Surrogate-model predictions

Q: What does ML-estimated r²SCAN+rVV10 give for YPt2 (111) (Fd-3m) on an Er (0001) (P6_3/mmc) substrate?
A: The work of separation is 3.84 J m-2.

Q: What does ML-estimated r²SCAN+rVV10 give for RuAl (110) (Pm-3m) on a LiNbO2 (0001) (P6_3/mmc) substrate (remark: this method failed a lab check: work of separation)?
A: The work of separation is 1.04 J m-2.